Rough figures, taken from calculations and perturbed at random

approximate HSE06 predicts that Si on Hf's site next to a vacancy of Hf in HfZrO4 (space group Pc) (an ordered alloy) (remark: the host may rearrange around Si_Hf–v_Hf(0); v_Hf(0) can rearrange into a lower defect; the host may rearrange around v_Hf(0); v_Hf can rearrange into a lower defect) has a binding energy for neutral defects (positive means attraction) of 1.37 eV.